Estimated by a model fitted to DFT

crystal  symmetry  system  functional  remark  result
rutile SnO2  P42/mnm  Re on Sn's site next to S on O's site  estimated HSE06  shallow levels aren't counted  transition level above valence band (+7/+5) 0.08 eV
bulk 2H-MoS2  -  Y replacing a Mo atom next to interstitial F  ML-HSE06  -  binding energy when E_F lies at mid-gap 0.15 eV
zinc-blende BAs  -  Pd atom at an interstitial site, q = 0  surrogate r2SCAN  -  migration barrier 1.09 eV
m-HfO2  -  Mg occupying one Hf site and substitutional Mo on the Hf site on neighbouring sites  ML-HSE06  -  neutral-state association energy 4.34 eV
bixbyite In2O3  -  Br substituting for O paired with a single O vacancy at nearest-neighbour distance  ML-predicted HSE06  -  binding energy of the +3 complex -0.28 eV
AlAs  F-43m  O migration by the interstitial mechanism, zinc-blende, charge -2  surrogate HSE06  -  kinetic barrier to long-range diffusion 1.92 eV
wurtzite GaN  -  complex formed by interstitial vanadium and silver at the gallium position  ML-estimated HSE06  -  E<sub>bind</sub> (positive if bound) for (Ag<sub>Ga</sub>-vanadium<sub>i</sub>) (q = -1) from Ag<sub>Ga</sub> (q = -2) + vanadium<sub>i</sub> (q = +1) 1.87 eV
4H-SiC  -  nearest-neighbour configuration of Be substituting for Si and Al substituting for C  estimated HSE06  shallow levels aren't counted  transition level above valence band (-1/-2) 2.19 eV
wurtzite ZnO  -  In on the Zn site paired with a Mn atom at an interstitial site  ML-HSE06  shallow levels aren't counted  transition level above valence band (+2/+1) 1.54 eV
diamond cubic Si  Fd-3m  Cu at an interstitial site next to an extra C atom between lattice sites  ML-predicted HSE06  -  stabilization energy of the pair in C_i(-1) + Cu_i(0) → C_i–Cu_i(-1) 1.61 eV
β-Ga2O3  C2/m  Ga vacancy as a nearest neighbour of a single As atom replacing O  ML-estimated HSE06  -  neutral-state association energy 5.9 eV
wurtzite AlN  -  single As atom replacing N as a nearest neighbour of As occupying one N site  ML-estimated HSE06  -  E_B (neutral) 0.03 eV
α-Al2O3  -  nearest-neighbour configuration of an interstitial Fe atom and one Na atom in place of a host Al atom  estimated HSE06  -  fixed-charge binding energy for Na_Al(-2) + Fe_i(+3) → Na_Al–Fe_i(+1) 3.24 eV
monoclinic ZrO2  P21/c  complex of the oxygen vacancy and an extra, interstitial chromium atom  estimated HSE06  shallow levels aren't counted  (+4/+3) level measured from the valence band maximum 2.26 eV
InGaZnO4  P2/m  Fe-on-Zn substitution next to substitutional Ta on the Zn site, an ordered alloy  ML-predicted HSE06  -  binding energy of the +2 complex 0.25 eV
zinc-blende ZnS  -  vacancy-mediated Sc_Zn (V_Zn partner) [-1]  ML-predicted HSE06  -  hopping barrier for long-range diffusion 1.44 eV